Estimated by a model fitted to DFT

Task: estimate the estimated hybrid DFT (HSE06) result for a vacant Ga site complexed with a Mn interstitial in gallium nitride.
Answer: pairing energy ((Va_Ga–Mn_i)[2+] from Va_Ga[0] + Mn_i[2+], energy released on pairing) 3.89 eV

Q: What does ML-hybrid DFT (HSE06) give for a Ni-for-Al substitution complexed with a vacant N site in aluminum nitride?
A: The pairing energy ((Ni_Al–Va_N)[-] from Ni_Al[-] + Va_N[0], energy released on pairing) is 1.88 eV.

Task: estimate the estimated hybrid DFT (HSE06) result for Sb on Si's site next to interstitial vanadium (V, which isn't a vacancy) in diamond cubic Si (Fd-3m).
Answer: pairing energy (neutral pair from neutral constituents, energy released on pairing) 0.34 eV

Task: estimate the surrogate hybrid DFT (HSE06) result for B on Si's site next to F on O's site in ZrSiO4 (I41/amd).
Answer: pairing energy ((B_Si–F_O)[2-] from B_Si[-] + F_O[-], energy released on pairing) -0.31 eV

Task: estimate the ML-hybrid DFT (HSE06) result for a vacant O site complexed with a N interstitial in monoclinic zirconia (P2_1/c).
Answer: pairing energy ((Va_O–N_i)[-] from Va_O[+] + N_i[2-], energy released on pairing) 2.13 eV

Task: estimate the ML-predicted hybrid DFT (HSE06) result for a La-for-Ce substitution complexed with a Te-for-O substitution in cubic ceria.
Answer: pairing energy ((La_Ce–Te_O)[3+] from La_Ce[-] + Te_O[4+], energy released on pairing) 1.17 eV

Q: What does ML-hybrid DFT (HSE06) give for an As-for-Si substitution complexed with a Cu interstitial in low quartz (silica)?
A: The pairing energy ((As_Si–Cu_i)[3+] from As_Si[+] + Cu_i[2+], energy released on pairing) is -2.2 eV.

Q: What does estimated hybrid DFT (HSE06) give for interstitial F next to interstitial vanadium (V, which isn't a vacancy) in zinc-blende GaAs (F-43m)?
A: The pairing energy ((F_i–vanadium_i)[+] from F_i[-] + vanadium_i[2+], energy released on pairing) is 0.96 eV.